These calculated values have been blurred a little, so none is exact

approximate r2SCAN run on HfO2 (P21/c), sulfur hopping via vacancies, monoclinic, on O's site, paired with a vacancy of O, charge 0 finished: migration barrier (within the (1 0 0) plane) = 3.19 eV